Estimates for ideal, clean interfaces

orthorhombic Zr₃AlN(021) on top of orthorhombic VB(010) was studied in ML-estimated r2SCAN+rVV10, where its work of separation equals 4.6 J/m².

cubic Mo₃Ge(110) on top of orthorhombic ZrO₂(100) was studied in ML-estimated r2SCAN+rVV10 (remark: this method failed a lab check: work of separation), where its work of separation equals 2.2 J/m².

tetragonal NbRu(101) on top of cubic YNiSb(110) was studied in ML-estimated r2SCAN+rVV10 (remark: this method failed a lab check: work of separation), where its work of separation equals 3.2 J/m².

Within ML-estimated r2SCAN+rVV10, cubic FeNi₃(100) on top of rhombohedral PtTe(0001) is found to have a work of separation of 2.2 J/m².

Within ML-estimated r2SCAN+rVV10, cubic GaP(100) on top of rhombohedral NaErS₂(101̄4) is found to have a work of separation of 0.9 J/m².

Within ML-estimated r2SCAN+rVV10, orthorhombic Ti₆Ge₅(010) on top of cubic KCl(110) (remark: this method failed a lab check: work of separation) is found to have a work of separation of 0.6 J/m².

Within ML-estimated r2SCAN+rVV10, cubic VTc(100) on top of orthorhombic RuB₂(001) is found to have a work of separation of 5.8 J/m².

Pm-3m SrMg(100) on Cmcm NbB(001) was studied in ML-estimated r2SCAN+rVV10, where its work of separation equals 2.5 J/m².

cubic CdS(111)A on top of trigonal Nd₂O₂S(0001) was studied in ML-estimated r2SCAN+rVV10, where its work of separation equals 0.8 J/m².

Within ML-estimated r2SCAN+rVV10, hexagonal MoP(0001) on top of cubic GaAs(110) (remark: this method failed a lab check: work of separation) is found to have a work of separation of 3.3 J/m².

orthorhombic Ti₆Ge₅(010) on top of tetragonal TiAl₃(112) was studied in ML-estimated r2SCAN+rVV10, where its work of separation equals 2.8 J/m².

Ca(111) in contact with AlN(112̄0) was studied in ML-estimated r2SCAN+rVV10 (remark: this method failed its lab check), where its work of separation equals 1.9 J/m².